Machine-learning estimates, not calculations

compound; case; functional; charge-conserving binding energy for Cd_Ga(-1) + Co_i(0) → Cd_Ga–Co_i(-1) [eV]
zinc-blende GaP; nearest-neighbor pair of an extra, interstitial cobalt atom and a Cd_Ga substitution; ML-predicted HSE06; 0.22